Source of all values: a machine-learned model estimating the named method's output, not calculations or measurements. Some random noise has been added.

Density functional theory with ML-estimated HSE06 hybrid DFT puts the binding energy of the complex for neutral defects (positive if bound) for interstitial Pd next to interstitial Sc in Cu2O (Pn-3m) at about 2.1 eV.
The ML-estimated HSE06 hybrid DFT value of the binding energy (positive if they attract) (between neutral defects) for B on Ga's site next to interstitial Mn in zinc-blende GaSb (F-43m) is 1.56 eV.
In this work, the binding energy (positive if they attract) (between neutral defects) for a F substitutional on Te adjacent to a Ni substitutional on Zn in cubic zinc telluride (F-43m) at the ML-estimated HSE06 hybrid DFT level is 0.7 eV.
For H$_{O}$–Zr$_{i}$ in alpha-Al$_2$O$_3$ (R$\bar{3}$c), ML-estimated HSE06 hybrid DFT gives the binding energy E$_b$ (neutral defects, energy cost of separating the pair) as about 2.6 eV.
ML-estimated HSE06 hybrid DFT predicts the association energy for neutral pair from neutral constituents (energy cost of separating the pair) for interstitial Mn next to interstitial Sc in ZnTe (F-43m) to be 0.7 eV.
Estimated binding energy (positive if they attract) (between neutral defects) for Bi on Se's site next to interstitial Zn in zinc-blende ZnSe (F-43m) (ML-estimated HSE06 hybrid DFT): 2.3 eV.
If ML-estimated HSE06 hybrid DFT is used for the (V_Se + W_i) complex in zinc-blende ZnSe, the resulting binding energy (positive if they attract) (between neutral defects) is 2.70 eV.
The ML-estimated HSE06 hybrid DFT value of the binding energy (positive if they attract) (between neutral defects) for an In<sub>Hf</sub>-Fe<sub>Hf</sub> pair in ferroelectric orthorhombic hafnium(IV) oxide is 0.8 eV.
If ML-estimated HSE06 hybrid DFT is used for Bi on Sr's site next to interstitial C in tetragonal SrTiO3 (I4/mcm), the resulting binding energy of the complex (positive = bound) for neutral defects is 2.62 eV.
We report the ML-estimated HSE06 hybrid DFT binding energy E<sub>b</sub> for neutral defects (positive = bound) for the (Ni<sub>i</sub>–Va<sub>Al</sub>) defect complex in rhombohedral LaAlO<sub>3</sub> (R-3c) as about 8.1 eV.
At the ML-estimated HSE06 hybrid DFT level, the E_b (positive = bound) for neutral pair from neutral constituents for the Cu_{i}-Mo_{i} associate in wurtzite zinc oxide is about 1.0 eV.
Q: What is the ML-estimated HSE06 hybrid DFT complex binding energy for neutral defects (energy released on pairing) for a vacancy of S next to In on Zn's site in zinc-blende ZnS (F-43m)? A: 1.9 eV.
Within the ML-estimated HSE06 hybrid DFT approximation, the binding energy of the complex for neutral defects (positive = bound) for a tantalum–copper defect pair (Ta(i)–Cu(i)) in gallium nitride takes the value 1.44 eV.
Modelling the W adatom adjacent to one Pd atom adsorbed on the sheet in WSe2 monolayer with ML-estimated HSE06 hybrid DFT, one finds that the pair stabilization energy (energy saved by combining two neutral defects into a neutral complex) is 2.0 eV.
Evaluating the association energy for neutral defects (positive if bound) for C on N's site next to interstitial Cr in Si2N2O (Cmc21) with ML-estimated HSE06 hybrid DFT gives 5.19 eV.
